Learned estimates of DFT results for possibly hypothetical materials.

When a dilute Se impurity in Ag (metallic silver) [P63/mmc, no. 194] is calculated with ML-r2SCAN, the solution energy relative to the elemental solute is 0.10 eV.
We ran ML-r2SCAN on a dilute Ru impurity in Ir (iridium) [Fm-3m, no. 225] and found that its solution energy relative to the elemental solute is -0.16 eV.
We ran ML-r2SCAN on a dilute Ti impurity in Ru (elemental ruthenium) [P63/mmc, no. 194] and found that its solution energy relative to the elemental solute is -1.09 eV.
We ran ML-r2SCAN on a dilute Ta impurity in Zn (zinc metal) [Fm-3m, no. 225] and found that its solution energy relative to the elemental solute is 0.89 eV.